Surrogate-model predictions

ML-estimated r2SCAN+rVV10 gives orthorhombic Y4C5(010)/tetragonal calcium tungstate (101) (remark: this method failed a lab check: work of separation) a separation work of 1.1 J/m².

ML-estimated r2SCAN+rVV10 predicts that orthorhombic platinum dioxide (010)/orthorhombic Bi2Al4O9(100) has a separation work of 0.6 J/m².

ML-estimated r2SCAN+rVV10 gives hexagonal palladium monotelluride (0001)/rhombohedral RbHoS2(0001) (remark: this method failed a lab check: work of separation) a separation work of 0.4 J/m².

ML-estimated r2SCAN+rVV10 gives iron(110)/aluminum nitride (11−20) (remark: this method failed its lab check) an ideal work of separation (W_sep) of 2.6 J/m².

ML-estimated r2SCAN+rVV10 gives R-3m Bi3Se4(0001) on Cmcm ZrGe2(021) a separation work of 0.9 J/m².

ML-estimated r2SCAN+rVV10 gives cubic scandium trialuminide (100)/tetragonal titanium aluminide (001) a separation work of 5 J/m².

ML-estimated r2SCAN+rVV10 predicts that Fm-3m Ac(111) on Fm-3m Au(111) has a separation work of 2.7 J/m².

ML-estimated r2SCAN+rVV10 predicts that tetragonal iron platinum (001)/orthorhombic magnesium tetraboride (001) (remark: this method failed a lab check: work of separation) has a separation work of 4.7 J/m².

ML-estimated r2SCAN+rVV10 predicts that rhombohedral B13C2(0001)/cubic trivanadium silicide (111) has a separation work of 4.5 J/m².

ML-estimated r2SCAN+rVV10 predicts that Im-3m Cs(110) on Pm-3m BaZrO3(110) (remark: this method failed a lab check: work of separation) has a separation work of 0.4 J/m².

ML-estimated r2SCAN+rVV10 gives Pca21 HfO2(110) on Pm-3m K3AuO(110) a separation work of 0.8 J/m².

ML-estimated r2SCAN+rVV10 predicts that cubic Ti3AlC(100)/hexagonal trititanium aluminide (10-10) has a separation work of 3.9 J/m².

ML-estimated r2SCAN+rVV10 gives CuPd(110) on Zr-ended CaZrO3(010) (orthorhombic perovskite structure) (remark: this method failed a lab check: a work of adhesion's change between two substrates) an ideal work of separation (W_sep) of 1.4 J/m².

ML-estimated r2SCAN+rVV10 gives Cmcm ScGe2(010) on P63/mmc Co(0001) a separation work of 3.6 J/m².

ML-estimated r2SCAN+rVV10 gives tetragonal CuAu(001)/hexagonal titanium(0001) a separation work of 4 J/m².

ML-estimated r2SCAN+rVV10 gives P42/nmc Nb4O5(101) on I4/mmm VNi3(112) a separation work of 2.7 J/m².